ML-r²SCAN gives a (001) slab of Lu2Zn3Cd6Te6Se6 (space group Immm, #71) a surface energy γ of 0.34 J m-2.